Output of a DFT surrogate for materials that may not exist (not calculations):

Formula; Space group; Case; Functional; Result
P₂O₅ (phosphorus pentoxide); P2₁/c, monoclinic; neutral P vacancy, P-rich regime; ML-r2SCAN+rVV10; formation enthalpy 11.10 eV
ZrGa2 on Si(110), with segregated C; -; -; ML-r²SCAN; interfacial energy γ 1.01 J/m²